Output of a DFT surrogate (not calculations).

At the ML-r2SCAN+rVV10 level, a (10-2)-oriented surface of Ag$_{2}$Be$_{2}$SnS$_{5}$ in #11 shows an ionization potential of 5.88 eV. At the ML-r2SCAN+rVV10 level, glassy scandium indium aluminum oxide (In/(Sc+In+Al) = 0.3, Al/(Sc+In+Al) = 0.1) (remark: a learned potential made the glass) shows a mass density (ρ) of 4.75 g cm⁻³.